Estimates, from a fitted model

Columns: ML-estimated incompressibility [gigapascals]; ML-estimated enthalpy of formation [eV per atom]; ML-estimated Debye temperature θ_D [kelvins]; ML-estimated atomic volume [Å³ per atom]; ML-estimated hardness [GPa]
Hf$_{2.86}$N$_{3.76}$O$_{0.24}$ | 233 -1.9 441 11.1 21.8
SrSe$_2$O$_7$ | 36.1 -1.4 276 15.3 2.35
BaAl$_2$Se$_4$ | 31.9 -1.6 226 28 2.05
Na$_{1.002}$Fe$_{0.9626}$Tb$_{0.0614}$Ge$_{1.979}$O$_6$ | 100 -2.0 475 11.9 7.1
Eu$_{15}$In$_7$P$_{17}$ | 55 -1.1 247 26 3.77
BaTi2CuO6 (R-3) | 114 -2.9 451 12.2 8.3
Sr$_2$Y(CuO$_2$)$_4$ | 117 -2.0 388 12.6 6.0
Nb0.99Fe2.01 | 221 -0.13 456 13.2 15.7
Ce$_{0.5}$Nd$_{0.5}$O$_{1.875}$ | 174 -3.8 432 14.0 7.9
Ba$_4$Nb$_2$O$_9$ | 72 -3.2 303 17.9 4.39
CsCuF$_3$ | 30.2 -2.4 228 17.0 2.09
P$_2$MoO$_8$ (C2, No. 5) | 43.2 -2.2 450 12.7 6.6
Cs$_3$HoO$_3$ | 35.0 -2.3 169 25 1.97
Cu3Ge2O7 | 87 -1.4 427 10.8 6.4
LuMn$_2$ | 91 -0.15 295 16.8 6.0
BaTi$_4$Cu$_3$O$_{12}$ | 177 -2.6 552 10.6 9.4